| formula | symmetry | theory | universal anisotropic index |
|---|---|---|---|
| orthorhombic AsLuNiO4 | Imma | ML-r²SCAN+U | 0.99 |
| orthorhombic GaLa6Pt5 | Cmmm | ML-DFT (r2SCAN) | 0.34 |
| orthorhombic Mg3Sn2Zn2 | Immm | ML-DFT (r2SCAN) | 2.02 |
| rhombohedral C2Sc3 | R-3c | ML-DFT (r2SCAN) | 0.30 |